Surrogate-model predictions

Within estimated r2SCAN+rVV10, Pnma CoB(001) on I41/amd MoB(001) is found to have a separation work of 4.9 J/m^2. Within estimated r2SCAN+rVV10, BaMg$_2$As$_2$(0001) on AlP(111)A is found to have a separation work of 1.2 J/m^2.